Surrogate-model predictions

Calculations on Nb₅Te₄(100) deposited on potassium telluride (111) with ML-r²SCAN+rVV10 (remark: this method failed a lab check: work of separation) yield an interfacial work of separation of 0.2 J/m².
With ML-r²SCAN+rVV10, we obtain for niobium phosphide (101) deposited on trichromium silicide (100) an interfacial work of separation of 3.8 J/m².
Calculations on F-43m InAs(110) on I4/mmm OsAl2(101) with ML-r²SCAN+rVV10 yield an interfacial work of separation of 1.9 J/m².
Calculations on I4/m Nb4N5(001) on Im-3m Mo(100) with ML-r²SCAN+rVV10 yield an interfacial work of separation of 4 J/m².
Calculations on P63/mmc Ti2AlN(0001) on P63/mmc Zr3Al3C5(0001) with ML-r²SCAN+rVV10 yield an interfacial work of separation of 3.7 J/m².
Calculations on Fm-3m TiN(100) on Fm-3m Co2MnGe(100) with ML-r²SCAN+rVV10 yield an interfacial work of separation of 3.2 J/m².
With ML-r²SCAN+rVV10, we obtain for iron(100) deposited on La₂BiO₂(101) an interfacial work of separation of 1.6 J/m².
Calculations on phosphorus pentoxide (100) deposited on potassium hexachloroplatinate (110) with ML-r²SCAN+rVV10 yield an interfacial work of separation of 0.2 J/m².
With ML-r²SCAN+rVV10, we obtain for gold(I) bromide (001) deposited on SrZn₂P₂(0001) an interfacial work of separation of 0.3 J/m².
Calculations on hexagonal niobium nitride (101̄0) deposited on titanium(101̄0) with ML-r²SCAN+rVV10 yield an interfacial work of separation of 4.4 J/m².
With ML-r²SCAN+rVV10, we obtain for Ni₃Sn₄(001) deposited on chromium nitride (100) (remark: this method failed a lab check: work of separation) an interfacial work of separation of 1.8 J/m².
With ML-r²SCAN+rVV10, we obtain for the gold(001)–anatase-structured titanium dioxide (001) interface (remark: this method failed a lab check: a work of adhesion's change between two substrates) an interfacial work of separation of 0.8 J/m².
With ML-r²SCAN+rVV10, we obtain for Co₂MnAl(111) deposited on Sm₂O₂Te(101) (remark: this method failed a lab check: work of separation) an interfacial work of separation of 2.1 J/m².
With ML-r²SCAN+rVV10, we obtain for Hf₃Al₃C₅(0001) deposited on Ta₂GaC(0001) an interfacial work of separation of 3.9 J/m².
Calculations on Fm-3m NaF(100) on I-42m Cu2HgSiTe4(001) with ML-r²SCAN+rVV10 yield an interfacial work of separation of 0.3 J/m².
With ML-r²SCAN+rVV10, we obtain for HoHg(100) deposited on copper tantalum telluride (100) (remark: this method failed a lab check: work of separation) an interfacial work of separation of 2 J/m².
Calculations on Fd-3m LaNi2(100) on Cmmm Ta5B6(010) with ML-r²SCAN+rVV10 yield an interfacial work of separation of 4.5 J/m².
With ML-r²SCAN+rVV10, we obtain for zinc hexafluorostannate (011̄2) deposited on calcium sulfide (100) an interfacial work of separation of 0.5 J/m².
With ML-r²SCAN+rVV10, we obtain for sodium(110) deposited on YMg(110) an interfacial work of separation of 0.8 J/m².
With ML-r²SCAN+rVV10, we obtain for tungsten diphosphide (021) deposited on CaCd₂As₂(0001) (remark: this method failed a lab check: work of separation) an interfacial work of separation of 0.9 J/m².
Calculations on tantalum monoboride (010) deposited on terbium oxytelluride (101) with ML-r²SCAN+rVV10 (remark: this method failed a lab check: work of separation) yield an interfacial work of separation of 2.3 J/m².
Calculations on Co₂FeAl(111) deposited on cesium dichloroiodide (112̄0) with ML-r²SCAN+rVV10 (remark: this method failed a lab check: work of separation) yield an interfacial work of separation of 1.8 J/m².
Calculations on Ba₂NF(101̄4) deposited on Sr₂ZnN₂(001) with ML-r²SCAN+rVV10 yield an interfacial work of separation of 1.2 J/m².
With ML-r²SCAN+rVV10, we obtain for Pm-3m VRh3(100) on R-3m Bi3Se4(0001) an interfacial work of separation of 2.9 J/m².